# Machine-learning estimates for real and hypothetical materials

When v(N)[0] in LiCe2N3 (space group Cmcm) (at the N-rich extreme) is calculated with ML-r²SCAN, the defect formation enthalpy ΔH_f is 1.7 eV.
We ran ML-r2SCAN+U and HSE06 on Ca4ZnMnSi4S14 (space group P-4) and found that its ε_∞ is 4.8.
When ordered Sn0.5Ge0.5Pb2S3 (space group C2/c) is calculated with ML-r2SCAN and r2SCAN+rVV10, the ε_∞ is 16.
When a (21-1) slab of Cu3HgSn (space group P21/m) is calculated with ML-r2SCAN+rVV10, the work function is 4.5 eV.